{"compound": "(112)-oriented CuGe2O5 surface", "space_group": "Pmma, No. 51", "system": "from the bulk band edges", "method": "ML-DFT-HSE06", "ionization potential [eV]": 8.41}
{"compound": "(010)-oriented Th2Tl4SnSe8 surface", "space_group": "Cm, No. 8", "system": "from the bulk band edges", "method": "ML-r2SCAN+rVV10", "ionization potential [eV]": 5.18}
{"compound": "(001)-oriented Al4(Ge2S6)3 surface", "space_group": "C2, No. 5", "system": "from the bulk band edges", "method": "ML-DFT-HSE06", "ionization potential [eV]": 6.94}
{"compound": "TlBaBiTeO6", "space_group": "P4/nmm", "system": "(112) surface, from the bulk band edges", "method": "ML-DFT-HSE06", "ionization potential [eV]": 5.86}
{"compound": "(100)-oriented ordered CaTe0.2S0.8 surface", "space_group": "I4/mmm, No. 139", "system": "from the bulk band edges", "method": "ML-DFT-r2SCAN", "ionization potential [eV]": 4.54}
{"compound": "Ge2HgSnTe3S", "space_group": "Cm", "system": "(010) surface, from the bulk band edges", "method": "ML-r2SCAN+rVV10", "ionization potential [eV]": 4.80}
{"compound": "(211)-oriented Cs3InAs2 surface", "space_group": "Ibam, No. 72", "system": "from the bulk band edges", "method": "ML-DFT-HSE06", "ionization potential [eV]": 2.43}
{"compound": "(100)-oriented Mg2Mn3O8 surface", "space_group": "Pmn2_1, No. 31", "system": "from the bulk band edges", "method": "ML-DFT-r2SCAN", "ionization potential [eV]": 5.99}
{"compound": "(110)-oriented Ag2MnGeS4 surface", "space_group": "Pmn2_1, No. 31", "system": "from the bulk band edges", "method": "ML-DFT-r2SCAN", "ionization potential [eV]": 5.60}
{"compound": "(20-1)-oriented Ac3ONSe2 surface", "space_group": "C2/m, No. 12", "system": "from the bulk band edges", "method": "ML-DFT-r2SCAN", "ionization potential [eV]": 4.63}
{"compound": "(010)-oriented ordered Mg0.4Zn0.6Se0.2S0.8 surface", "space_group": "Imm2, No. 44", "system": "from the bulk band edges", "method": "ML-DFT-r2SCAN", "ionization potential [eV]": 6.38}
{"compound": "(10-1)-oriented Mg2CdBiP surface", "space_group": "P2_1/m, No. 11", "system": "from the bulk band edges", "method": "ML-DFT-HSE06", "ionization potential [eV]": 4.27}